Estimated by a model fitted to DFT

Within surrogate r2SCAN+rVV10, P63mc MoN(11-20) with a Cmcm CaAg(001) overlayer is found to have a work of separation (WoS) of 2.12 J m-2.
Within surrogate r2SCAN+rVV10, Fm-3m Li2O(111) with a P-3m1 SrMg2Sb2(0001) overlayer is found to have a work of separation (WoS) of 0.6 J m-2.
Pnma MoGe2(101) with a Fm-3m HfB12(100) overlayer was studied in surrogate r2SCAN+rVV10, where its work of separation (WoS) equals 2.89 J m-2.
Within surrogate r2SCAN+rVV10, R-3 CaSnO3(0001) with a Pm-3m ScAl3(100) overlayer (remark: this method failed a lab check: work of separation) is found to have a work of separation (WoS) of 0.7 J m-2.
Within surrogate r2SCAN+rVV10, Pm-3m ScRh3(110) on P4/mmm TiAlN2(001) [rock salt (100)] is found to have a work of separation (WoS) of 3.46 J m-2.
Pm-3m HoHg(100) with a Fm-3m Pt(110) overlayer was studied in surrogate r2SCAN+rVV10, where its work of separation (WoS) equals 5.43 J m-2.
Within surrogate r2SCAN+rVV10, P-3m1 MgBr2(0001) with a Pmn21 Ag3PS4(010) overlayer is found to have a work of separation (WoS) of 0.21 J m-2.
Cmcm YGe3(010) with a P63/mmc TaS2(0001) overlayer was studied in surrogate r2SCAN+rVV10, where its work of separation (WoS) equals 2.67 J m-2.